BaCuScS<sub>3</sub> (Cmcm), Cl incorporated on the S sublattice; ML-HSE06 (remark: further charges may be stable); transition level above valence band (+1/0) 1.7 eV
ordered Hg<sub>0.5</sub>Zn<sub>0.5</sub>GeN<sub>2</sub> (I-4), N vacancy; ML-r²SCAN with HSE06 band edges (remark: further charges may be stable); transition level above valence band (+1/0) 1.7 eV
AgTaO<sub>3</sub> (R-3c), N incorporated on the O sublattice; ML-HSE06 (remark: further charges may be stable); transition level above valence band (+1/0) 0.8 eV
MgSnSi<sub>2</sub>O<sub>7</sub> (C2), Si vacancy; ML-r²SCAN with HSE06 band edges (remark: further charges may be stable); transition level above valence band (+1/0) 2.4 eV
TaCoGe (F-43m), N incorporated on the Ge sublattice; ML-HSE06 (remark: further charges may be stable); transition level above valence band (+1/0) 0.5 eV
ordered Zr<sub>0.5</sub>Ti<sub>0.5</sub>O<sub>2</sub> (P2/c), Cl incorporated on the O sublattice; ML-HSE06 (remark: further charges may be stable); transition level above valence band (+1/0) 4.0 eV
CdB2O4 (Fd-3m), Co on O's site; ML-HSE06 (remark: further charges may be stable); transition level above valence band (+1/0) 3.1 eV
ordered In<sub>0.75</sub>Ga<sub>0.25</sub>P (P2/m), P antisite on the Ga site; ML-DD-RSH-CAM (remark: further charges may be stable); transition level above valence band (+1/0) 1.0 eV
Ra<sub>6</sub>CaSn<sub>3</sub>Sb<sub>2</sub>O<sub>18</sub> (P6<sub>3</sub>/mmc), Te incorporated on the Sb sublattice; ML-r²SCAN with HSE06 band edges (remark: further charges may be stable); transition level above valence band (+1/0) 3.6 eV
FrBiS<sub>2</sub> (R-3m), Bi antisite on the Fr site; ML-HSE06 (remark: further charges may be stable); transition level above valence band (+1/0) 1.7 eV
KCu<sub>2</sub>NbSe<sub>4</sub> (Ama2), Mg incorporated on the Cu sublattice; ML-HSE06 (remark: further charges may be stable); transition level above valence band (+1/0) 1.5 eV
CsSbAs (Fmmm), Cs antisite on the Sb site; ML-HSE06 (remark: further charges may be stable); transition level above valence band (+1/0) 0.3 eV